Compound & Symmetry & Theory & Estimated band gap [eV] \\
\hline
SrPbZrTiO6 & P4mm & ML-HSE06 & 3.50 \\